Surrogate-model predictions

AgMg(110) on orthorhombic perovskite-structured CaTiO3(100) by estimated r²SCAN+rVV10 (remark: this method failed a lab check: a work of adhesion's change between two substrates) -> work of interfacial separation per unit area 1.05 J m-2
film of orthorhombic Ir2Si(010) on tetragonal Zr5Te4(100) by estimated r²SCAN+rVV10 -> interface separation energy 2.42 J m-2
Im-3m Li(110) on P63mc ZnS(10-10) by estimated r²SCAN+rVV10 (remark: this method failed a lab check: work of separation) -> interface separation energy 1.32 J m-2
film of cubic YH2(111) on orthorhombic InVO4(010) by estimated r²SCAN+rVV10 (remark: this method failed a lab check: work of separation) -> interface separation energy 2.04 J m-2
film of tetragonal TaRu(111) on tetragonal Bi2OS2(001) by estimated r²SCAN+rVV10 (remark: this method failed a lab check: work of separation) -> interface separation energy 2.5 J m-2
film of cubic BaNbO3(100) on orthorhombic NiSb2(101) by estimated r²SCAN+rVV10 -> interface separation energy 1.31 J m-2
film of hexagonal Ta2AlC(0001) on rhombohedral Ga2O3(01-12) by estimated r²SCAN+rVV10 (remark: this method failed a lab check: work of separation) -> interface separation energy 3.39 J m-2
film of cubic Ir(111) on tetragonal CuAl2(101) by estimated r²SCAN+rVV10 -> interface separation energy 4.61 J m-2
film of cubic Ag(110) on rhombohedral NaYS2(0001) by estimated r²SCAN+rVV10 (remark: this method failed a lab check: work of separation) -> interface separation energy 0.58 J m-2
film of cubic CsBr(110) on cubic Cs2ZrCl6(110) by estimated r²SCAN+rVV10 -> interface separation energy 0.16 J m-2
film of tetragonal Ni3P(101) on tetragonal AgAlS2(110) by estimated r²SCAN+rVV10 (remark: this method failed a lab check: work of separation) -> interface separation energy 1.32 J m-2
film of cubic Ir(111) on orthorhombic Co2Si(001) by estimated r²SCAN+rVV10 -> interface separation energy 4.86 J m-2